# A fitted model's guesses for known or invented materials (not first-principles results)

Ca3Al2P4 (No. 15) / ML-HSE06 hybrid DFT / optical dielectric constant: 7.39
Pu2Cd3MoO9 (No. 76) / ML-r2SCAN+U and HSE06 / optical dielectric constant: 5.23
Mg5ZnO6 (C2/m) / ML-r2SCAN meta-GGA / optical dielectric constant: 3.22
Cr2HfO8 (No. 164) / ML-HSE06 hybrid DFT / optical dielectric constant: 3.90
Ac2FeCrO6 (No. 123) / ML-HSE06 hybrid DFT / optical dielectric constant: 5.13
Ca6LaMg2NbO12 (No. 64) / ML-r2SCAN meta-GGA / optical dielectric constant: 3.80
LaMgP2 (No. 14) / ML-r2SCAN meta-GGA / r2SCAN high-frequency relative permittivity: 11.0
BaLa2S4 (No. 62) / ML-r2SCAN and r2SCAN+rVV10 / optical dielectric constant: 5.52
CdCoBr4 (C2221) / ML-r2SCAN+U+rVV10 and HSE06 / optical dielectric constant: 3.60
Rb2ThSi3O9 (P63/m) / ML-r2SCAN meta-GGA / r2SCAN high-frequency relative permittivity: 2.66
NiSeS4 (No. 119) / ML-r2SCAN meta-GGA / optical dielectric constant: 9.1
RbSc3FeRhO8 (No. 122) / ML-HSE06 hybrid DFT / optical dielectric constant: 4.24
CaTa4O11 (P6322) / ML-r2SCAN meta-GGA / optical dielectric constant: 4.78
LaLuMoO6 (No. 149) / ML-HSE06 hybrid DFT / optical dielectric constant: 4.40
MgCdGe2AsP3 (P1) / ML-r2SCAN meta-GGA / r2SCAN high-frequency relative permittivity: 9.9
AcMg2Cu2BiMo2O16 (No. 2) / ML-HSE06 hybrid DFT / optical dielectric constant: 4.35